| Formula | Symmetry | Method | Zero point energy [meV/atom] |
|---|---|---|---|
| Mn3Co2Ge5 | P6/mmm | ML-r2SCAN meta-GGA | 33.7 |